## amorphous lanthanum tantalum barium oxide (Ta/(La+Ta+Ba) = 0.19, Ba/(La+Ta+Ba) = 0.08)
ML-r²SCAN+rVV10 results
remark: a learned potential made the glass
mass per unit volume: 6.59 g/cm³

## CsGaTeBr2 [P-1], (011) surface
ML-r²SCAN results
E_vac − E_VBM: 5.69 eV

## La6CAs2 [P21/c]
ML-r²SCAN results
plasma energy: 1.40 eV

## rutile RuO₂(110) on a CsCl-type TlCl(100) substrate
ML-r²SCAN+rVV10 results
remark: this method failed a lab check
W_sep: 0.58 J/m^2

## Mn3TaIr4 [I4/mmm]
ML-r²SCAN results
predicted band-gap energy: 0.00 eV

## NbTaO₅ [P-3m1, No. 164]
ML-HSE06 results
ion-clamped dielectric constant: 4.02

## Ag(001) bonded to KTaO₃(110)
ML-r²SCAN+rVV10 with HSE06 band edges results
Schottky barrier to the conduction band: -0.40 eV

## Sc₂PdPtSb₂ [Pm, No. 6]
ML-r²SCAN results
effective mass of electrons: 0.93 m₀